* Bi11GaMo12O48 in Cmmm: ML-r2SCAN+U modulus of elasticity in shear 72 GPa
* Ca2 Ga2 H2 O6 Se2 W1 in No. 156: ML-r2SCAN+rVV10 modulus of elasticity in shear 29.6 GPa
* Cd1 Ge5 In1 P3 in No. 44: ML-r²SCAN modulus of elasticity in shear 40.7 GPa
* Ag5 Cu1 Y6 in No. 71: ML-r²SCAN modulus of elasticity in shear 30.0 GPa
* Rh9 Si2 Y3 Zr3 in No. 189: ML-r²SCAN modulus of elasticity in shear 69 GPa
* Co1 Ir1 Si1 in No. 64: ML-r²SCAN modulus of elasticity in shear 97 GPa
* Ge3 Ho2 Sc2 Y7 in No. 129: ML-r²SCAN modulus of elasticity in shear 39.2 GPa
* Eu12 N7 Pb4 Si1 in No. 194: ML-r²SCAN modulus of elasticity in shear 33.9 GPa
* rubidium silicide in No. 2: ML-r2SCAN+rVV10 modulus of elasticity in shear 7.7 GPa
* Ag1 S2 Ti1 in No. 194: ML-r²SCAN modulus of elasticity in shear 22.7 GPa
* In1 Te3 Y1 in No. 160: ML-r2SCAN+rVV10 modulus of elasticity in shear 15.4 GPa
* Ba8 Hf1 O24 Zr7 in No. 139: ML-r²SCAN modulus of elasticity in shear 98 GPa
* Co1 Pt1 S4 in No. 10: ML-r2SCAN+rVV10 modulus of elasticity in shear 34.1 GPa
* N4 Na2 O12 Pd1 in No. 14: ML-r²SCAN modulus of elasticity in shear 9.4 GPa
* RbPd2As2 in C2/m: ML-r²SCAN modulus of elasticity in shear 15.9 GPa
* Ge2 I6 Sn1 in No. 12: ML-r2SCAN+rVV10 modulus of elasticity in shear 9.1 GPa
* La2 Mg3 Ni1 Pt2 in No. 47: ML-r²SCAN modulus of elasticity in shear 28.0 GPa
* Al1 Cu8 Ge3 Rh3 Sn3 in No. 38: ML-r²SCAN modulus of elasticity in shear 55 GPa
* Al4 S4 Se1 Te1 in No. 11: ML-r2SCAN+rVV10 modulus of elasticity in shear 18.6 GPa
* Co1 Ir3 Ni2 Sn6 in No. 65: ML-r²SCAN modulus of elasticity in shear 65 GPa
* PbMg23N16 in P1: ML-r²SCAN modulus of elasticity in shear 71 GPa
* C2 Nb2 Ti1 in No. 164: ML-r²SCAN modulus of elasticity in shear 122 GPa
* Ca2NiRh2 in Cmcm: ML-r²SCAN modulus of elasticity in shear 33.3 GPa
* La7 Se10 in No. 9: ML-r2SCAN+D4 modulus of elasticity in shear 27.8 GPa